Machine-learning estimates, not calculations

A Cu–Fe defect pair (Cu_Zr–Fe_Zr) in monoclinic HfO4Zr (Pc, No. 7) (an ordered alloy) was studied in ML-HSE06, where its binding energy (positive if they attract) (Cu_Zr(-1) + Fe_Zr(-1) → Cu_Zr–Fe_Zr(-2)) equals 0.32 eV.

Within ML-HSE06, Ca on In's site next to Zr on In's site in bixbyite In2O3 (Ia-3) is found to have a binding energy (positive if they attract) (Ca_In(0) + Zr_In(+1) → Ca_In–Zr_In(+1)) of 0.25 eV.

Within ML-predicted HSE06, a Cu–F defect pair (Cu_Zn–F_i) in B4 OZn is found to have a binding energy (positive if they attract) (between neutral defects) of 0.49 eV.

An Ag–N defect pair (Ag_Si–N_i) in alpha-quartz O2Si was studied in ML-estimated HSE06, where its binding energy (positive if they attract) (between neutral defects) equals 4.25 eV.

Within ML-predicted HSE06, Mg on Sn's site next to N on O's site in rutile SnO2 (P42/mnm) is found to have a binding energy (positive if they attract) (between neutral defects) of 1.71 eV.

Within ML-estimated HSE06, a Zn–Mn defect pair (Zn_Ge–Mn_i) in diamond-cubic Ge is found to have a binding energy (positive if they attract) (Zn_Ge(-2) + Mn_i(+2) → Zn_Ge–Mn_i(0)) of 1.46 eV.

Within ML-HSE06, a vacancy–N defect pair (V_Hf–N_i) in baddeleyite-type HfO2 is found to have a binding energy (positive if they attract) (v_Hf(-4) + N_i(-3) → v_Hf–N_i(-7)) of -1.14 eV.

C on Al's site next to Cl on O's site in theta-Al2O3 (C2/m) was studied in ML-estimated HSE06, where its binding energy (positive if they attract) (C_Al(-1) + Cl_O(+1) → C_Al–Cl_O(0)) equals 2.03 eV.

Within surrogate HSE06, a Mg–P defect pair (Mg_Ga–P_As) in cubic AsGa is found to have a binding energy (positive if they attract) (Mg_Ga(-1) + P_As(0) → Mg_Ga–P_As(-1)) of 0.19 eV.

A B–Mo defect pair (B_In–Mo_In) in ZB InP was studied in ML-predicted HSE06, where its binding energy (positive if they attract) (B_In(0) + Mo_In(0) → B_In–Mo_In(0)) equals 0.04 eV.

Within estimated HSE06, an O–Si defect pair (O_N–Si_i) in beta-N4Si3 is found to have a binding energy (positive if they attract) (between neutral defects) of 2.65 eV.

Within estimated HSE06, a Cl–Si defect pair (Cl_S–Si_W) in tungstenite (S2W) (P6_3/mmc, No. 194) is found to have a binding energy (positive if they attract) (Cl_S(+1) + Si_W(-1) → Cl_S–Si_W(0)) of 1 eV.